Estimated by a model fitted to DFT

P6/mmm TiB$_{2}$(10$\bar{1}$1) with a Fm$\bar{3}$m Cu(100) overlayer; ML-predicted r2SCAN+rVV10; interfacial work of separation: 3.25 J m⁻²